Surrogate-model predictions

At the surrogate r2SCAN level, Re_i carrying total charge +2 in α-quartz SiO2 shows a long-range migration barrier of 1.05 eV. At the ML-r2SCAN level, N interstitial, q = +3 in SiC (4H) shows a hopping barrier for long-range diffusion of 1.66 eV.